# Machine-learning estimates (not first-principles results)

We ran ML-r²SCAN+rVV10 on Cd(0001) on ScPO4(100) (zircon structure) (remark: this method failed a lab check) and found that its work of separation is 0.4 J/m². We ran ML-r²SCAN+rVV10 on the GaPO4 (01−12)–Zr (0001) interface (remark: this method failed a lab check) and found that its work of separation is 2.8 J/m². When the Mo2C (110)–Rh (111) interface is calculated with ML-r²SCAN+rVV10 (remark: this method failed a lab check), the work of separation is 4.7 J/m². We ran ML-r²SCAN+rVV10 on Zr(0001) on MoSi2(001) (molybdenum disilicide structure) (remark: this method failed a lab check) and found that its work of separation is 4.3 J/m². When the W5Si3 (101)–Os (0001) interface is calculated with ML-r²SCAN+rVV10 (remark: this method failed a lab check), the work of separation is 5.0 J/m². When the Pb-terminated PbTiO3 (100)–Cr (110) interface is calculated with ML-r²SCAN+rVV10 (remark: this method failed a lab check), the work of separation is 1.3 J/m². We ran ML-r²SCAN+rVV10 on the Ta2C (01−11)–Cu3Au (111) interface (remark: this method failed a lab check) and found that its work of separation is 3.2 J/m². We ran ML-r²SCAN+rVV10 on Bi(0001) on KCl(001) (rock salt structure) (remark: this method failed a lab check) and found that its work of separation is 0.2 J/m². We ran ML-r²SCAN+rVV10 on the VSi-terminated V3Si (001)–CuAu (101) interface (remark: this method failed a lab check) and found that its work of separation is 3.4 J/m². When the Mo2N (101)–CuPd (110) interface is calculated with ML-r²SCAN+rVV10 (remark: this method failed a lab check), the work of separation is 3.2 J/m². When the MgF2 (110)–Os (0001) interface is calculated with ML-r²SCAN+rVV10 (remark: this method failed a lab check), the work of separation is 0.6 J/m². We ran ML-r²SCAN+rVV10 on CuAu(101) on B-ended HfB2(0001) (aluminium diboride structure) (remark: this method failed a lab check) and found that its work of separation is 3.3 J/m².